Compound  Symmetry  Functional  Cohesive energy [eV per atom]
monoclinic ZnGe3  P21/m  ML-r2SCAN  3.17
triclinic Mg2Ga3Sn2  P-1  ML-r2SCAN  2.65
orthorhombic HfRhSi  Pnma  ML-r2SCAN  6.65
CaCdSn2P4  I-4  ML-r2SCAN  3.21
monoclinic Ca3Y3Cr4  Cm  ML-r2SCAN  3.19
Ba2Sr3Ag2  C2/m  ML-r2SCAN  2.29
Na2HgSe2  Ibam  ML-r2SCAN+rVV10  2.50
tetragonal Al2BiSb  P-4m2  ML-r2SCAN+rVV10  3.30
monoclinic ordered Sr0.5Ca1.5Au  C2/m  ML-r2SCAN  3.07
CeThN2Te  P21/m  ML-r2SCAN  6.22
hexagonal Ra8Rh3N  P-6  ML-r2SCAN  3.03
KY3O5  Cmcm  ML-r2SCAN+rVV10  6.62